Machine-learning estimates, not calculations

estimated HSE06 run on baddeleyite-type HfO₂, complex of an iron interstitial and strontium on the hafnium site (remark: shallow levels aren't counted) finished: transition level above valence band (0/-1) = 2.87 eV
ML-predicted HSE06 run on cubic SZn, complex of arsenic on the zinc site and silver on the zinc site finished: binding energy (positive if they attract) (Fermi level at the conduction band's bottom) = -0.24 eV